Surrogate-model predictions for materials that may not exist (not simulated directly):

When the (210) surface of YTiMoO5N (space group Pna21) is calculated with ML-r2SCAN, the surface energy is 1.01 J/m².
When R3̄m NaHoS₂(0001) on a Fd3̄m Si(100) substrate, fit 4 is calculated with ML-r2SCAN+rVV10 with HSE06 band edges (remark: 4f levels left out), the valence offset (film less substrate) is -0.85 eV.
When the (1 0 0) facet of cubic SmSc₃S₄ (space group Pm3̄n) is calculated with ML-r2SCAN, the work function is 2.60 eV.
When the (10-1) surface of RhGeS (space group P21) (from the bulk band edges) is calculated with ML-r2SCAN+rVV10, the ionization potential is 5.23 eV.
We ran an ML model of a learned potential on a-Si₀.₈₈Mg₀.₁₂Ox and found that its density is 2.24 g/cm³.
We ran ML-r2SCAN on a neutral Pd-site vacancy in orthorhombic CaPdBi₂ (space group Cmcm) (palladium chemical potential at its upper limit) and found that its formation energy is 0.91 eV.
When rhombohedral Li₄SrP₂ (space group R3̄m) is calculated with ML-r2SCAN, the shear modulus is 38.4 GPa.
We ran ML-r2SCAN on orthorhombic Y(CN₂)F (space group Cmcm) and found that its shear modulus is 54 GPa.
When tetragonal BaSO₄ (space group P4₂/mcm) is calculated with ML-r2SCAN, the mean electron effective mass is 0.56 electron masses.
When orthorhombic RbAg₂SbTeS₃ (space group Pmn2₁) is calculated with ML-r2SCAN, the static dielectric constant is 10.0.
We ran ML-HSE06 on a learned potential's paths on O diffusion via vacancies in cubic SrO (space group Fm3̄m) (ion charge: -2, path: the easiest) and found that its migration barrier is 1.58 eV.
We ran ML-r2SCAN+rVV10 with HSE06 band edges on Cd(0001)/Sr-terminated SrHfO₃(101) and found that its electron barrier is 2.71 eV.
We ran an ML model of a dielectric-dependent hybrid with spin–orbit coupling on β-AlGaO3/β-Ga2O3 on β-Al1.25In0.5Ga0.25O3(−201) (remark: this method failed a lab check) and found that its electron barrier from the first layer into the second is -0.81 eV.
When the In₀.₅Ga₀.₅As–InAs₀.₈₁₂₅P₀.₁₈₇₅ heterointerface, pseudomorphic on In₀.₁₂₅Al₀.₈₇₅As(001) is calculated with ML-HSE06 with spin–orbit coupling (remark: this method failed a lab check), the electron barrier from the first layer into the second is -0.14 eV.
When the (3 1 0) facet of cubic InFeCoAl (space group F4̄3m) is calculated with an ML model of the study of adsorption in HSE06 (starting from r2SCAN+rVV10's structures), the adsorption energy of CO by HSE06 is -1.96 eV.
We ran ML-r2SCAN on the (1 1 2) facet of orthorhombic Na₂SrZnAs₂ (space group P2₁2₁2₁) and found that its surface energy is 0.58 J/m².